A fitted model's guesses for known or invented materials.

| crystal | symmetry | method | remark | result |
|---|---|---|---|---|
| Ga₄Mn₂Sc | I4/mmm | ML-r2SCAN | - | heat of formation -0.4 eV per atom |
| rhombohedral BaGeF₆(101̄0) grown on t-HfO₂(001) | - | ML-r2SCAN+rVV10 with HSE06 band edges | - | barrier height for holes going from BaGeF₆ to HfO₂ -2.6 eV |
| Mo₂NbSr₃O₉ | P6̄m2 | ML-HSE06 | - | estimated band gap 0.5 eV |
| Sr2Zn3Hg3Se8 | Pc | ML-HSE06 | - | estimated band gap 1.6 eV |
| I4/mcm CuAl2(101) on P21/c Ca3WO6(001) | - | ML-r2SCAN+rVV10 | this method failed a lab check | separation work 1.5 J m⁻² |
| Cd₇Zn₃Te₃Se₇ | P3m1 | ML-r2SCAN+rVV10 | - | elastic shear modulus 17 GPa |
| Te₀.₆₉W₀.₃₁Ox glass | - | ML-r2SCAN+rVV10 | a learned potential made the glass | modulus of elasticity 47 GPa |
| Sn₆GaLa | P4/mmm | ML-r2SCAN | - | free-carrier plasma frequency 5.8 eV |